Y3V9Ge2O29 (Cmcm) (at 300 K) was studied in ML-r2SCAN+U, where its median MFP of heat-carrying phonons equals 14.9 nm.
orthorhombic Bi2 S5 Si1 (Pna2$_{1}$) was studied in ML-r2SCAN+rVV10 and r2SCAN, where its frequency of the highest polar LO mode equals 580 1/cm.